These calculated values have been blurred a little, so none is exact

- GaN [P63mc], Sn migration by the vacancy mechanism, wurtzite, on Ga's site, paired with a vacancy of Ga, charge -2: approximate DFT (r2SCAN) E_mig within the (0 0 1) plane 2.27 eV
- cubic zinc sulfide [F-43m, #216], Ruᵢ diffusion, zinc-blende, neutral, unpaired electrons: 2: approximate hybrid DFT (HSE06) 3D migration barrier 0.83 eV
- tetragonal zirconium silicate [I4₁/amd, #141], O-vacancy-assisted migration of O-site F, zircon-type, +1 charge state: approximate DFT (r2SCAN) (remark: At the highest saddle the closed shell isn't the lowest electronic state) 3D migration barrier 4.16 eV
- hexagonal aluminum nitride [P6₃mc, #186], Gaᵢ diffusion, wurtzite, +3 charge state: approximate hybrid DFT (HSE06) E_mig within the (0 0 1) plane 1.38 eV
- tetragonal ordered In₀.₅Ga₀.₅As [P-4m2, #115], Cᵢ diffusion, ordered zinc-blende, +2 charge state: approximate DFT (r2SCAN) E_mig within the (0 0 1) plane 1.19 eV
- GaSb [F-43m], Zr migration by the interstitial mechanism, zinc-blende, charge +2, unpaired electrons: 2: approximate DFT (r2SCAN) (remark: If the spin changes on the way, to 0 unpaired electrons, the barrier in r2SCAN could be as low as 1.59 eV) 3D migration barrier 1.34 eV
- rhombohedral lithium tantalate [R3c, #161], Niᵢ diffusion, rhombohedral, neutral: approximate hybrid DFT (HSE06) E_mig within the (0 0 1) plane 0.43 eV
- cubic aluminum arsenide [F-43m, #216], Geᵢ diffusion, zinc-blende, neutral: approximate DFT (r2SCAN) 3D migration barrier 0.61 eV
- cubic cadmium telluride [F-43m, #216], Cd-vacancy-assisted migration of Cd-site Li, zinc-blende, -3 charge state: approximate hybrid DFT (HSE06) (remark: The guest and the vacancy have formal charges of one sign, so they may repel, and be kept together only by the definition) 3D migration barrier 1.28 eV
- SrTiO3 [I4/mcm], Ge migration by the interstitial mechanism, tetragonal, charge +4: approximate hybrid DFT (HSE06) 3D migration barrier 0.86 eV
- cubic indium phosphide [F-43m, #216], In-vacancy-assisted migration of In-site Y, zinc-blende, -3 charge state: approximate DFT (r2SCAN) 3D migration barrier 1.4 eV
- cubic silicon carbide [F-43m, #216], Gaᵢ diffusion, 3C, +3 charge state: approximate DFT (r2SCAN) 3D migration barrier 2.61 eV
- trigonal lanthanum oxide [P-3m1, #164], Cuᵢ diffusion, hexagonal, +2 charge state, unpaired electrons: 1: approximate DFT (r2SCAN) (remark: The lowest form's or the saddle's largest moves, in the smaller cell and then in HSE06, add up to over 0.8 Å, so HSE06's value is less sure) E_mig within the (0 0 1) plane 0.79 eV